Surrogate-model predictions for possibly hypothetical materials.

[ML-r²SCAN] Pd2Ni7Cu12Ti9 (space group I4/mmm): E_f = -0.28 eV atom⁻¹
[ML-r²SCAN] Mn2CrAs3 (space group P2/m): E_f = -0.42 eV atom⁻¹
[ML-r²SCAN] MnReNi14Ge54 (space group Pmmn): E_f = 0.01 eV atom⁻¹
[ML-r²SCAN] Ca5SiP2 (space group Immm): E_f = -0.94 eV atom⁻¹
[ML-r2SCAN+rVV10] YSr3 (space group Cmmm): E_f = 0.11 eV atom⁻¹
[ML-HSE] LuSc3S6 (space group Pmm2): E_f = -2.15 eV atom⁻¹
[ML-r²SCAN] GaMgF5 (space group C2221): E_f = -3.29 eV atom⁻¹
[ML-r2SCAN+rVV10] Ca3HfSb4 (space group Cmmm): E_f = -0.95 eV atom⁻¹